# Values estimated by a neural network (not calculations)

Ba4GdSn11O16 [P1]
functional: ML-r2SCAN
maximum on-site magnetic moment: 7.0 μB